amorphous As51Si49 oxide by ML-r2SCAN+rVV10 (remark: a learned potential made the glass) → ΔE_f -2.24 eV/atom
Si2Tb2O7 on GaAs by ML-r2SCAN with hybrid band edges (remark: a learned potential made the glass; this method failed a lab check; 4f levels left out) → conduction band offset (insulator minus the semiconductor) 2.76 eV
HfV6Rh (space group Pm) by ML-r²SCAN → E_f -0.16 eV/atom
cubic CdTe(110) on β′-NbRu(101) by ML-r2SCAN+rVV10 (remark: this method failed a lab check) → interface separation energy 1.82 J m⁻²
CdCoS4C4N4 (space group I-4, No. 82) by ML-r²SCAN → electron effective mass 12.9 m_0
pyrochlore Pt2Nd2O7 by ML-r²SCAN (remark: without LO-TO splitting) → highest optical phonon frequency at Γ 652 cm-1
PbPd5As (space group P4/mmm, No. 123), (110) face by ML-RPBE → E_ads(O) from RPBE 1.39 eV
Rh2Ba5O9 (space group P321, No. 150) by ML-GGA-PBEsol → intrinsic resistivity at 300 K 162 μΩ-cm